NaRaScSi2O7 [P21/m] by ML-DFT (r2SCAN) => hole effective mass mh* 3.8 m0
CsTmSe2 [R-3m], (10-11) surface by ML-r2SCAN+rVV10 => surface energy σ 0.56 J/m2